Estimates, from a fitted model

compound | ML-estimated bandgap [eV]
RbPb2Cl5 | 4.4
Ca0.75Pr2Cd0.25O4 | 4.3
Ba0.08Pb1.92GeO4 (Pnma) | 3.3
TiIO | 1.7
AgBSe2 | 2.8
AlB0.95La0.05P2H5NO9 | 7.2
TlCl0.85I0.15 | 3.0
Sr1.97Ca0.03NiWO6 | 3.2